# Machine-learning estimates for known or invented materials

orthorhombic Ba2ZnO3 (No. 62), native O interstitial
functional: ML-DFT-HSE06
remark: further charges may be stable
transition level above valence band (+1/0): 0.37 eV

glassy Si45As38Te17
functional: ML-r²SCAN+rVV10
remark: a learned potential made the glass
density: 3.96 g/cm³

tetragonal Sc2NO4(AsO4) (No. 111)
functional: ML-DFT-r2SCAN
shear modulus: 51 GPa

rhombohedral ErAlO3 (erbium aluminate) (No. 167), at T = 300 K
functional: ML-DFT-r2SCAN
isotopically pure lattice thermal conductivity: 5.1 W/(m K)

orthorhombic KNaGa2Bi2Sb6 (No. 31), (010) surface plane
functional: ML-r²SCAN+rVV10
surface energy: 0.41 J/m2

hexagonal TlInS2 (10-12) with a hexagonal Co (10-10) overlayer
functional: ML-r²SCAN+rVV10
remark: this method failed a lab check
work of separation: 1.77 J/m²

Te3TaRu4 (P4/mmm)
functional: ML-DFT-r2SCAN
energy of formation: -0.14 eV/atom

monoclinic Y2SiS5 (No. 14)
functional: ML-DFT-r2SCAN
hole mass: 1.83 m_e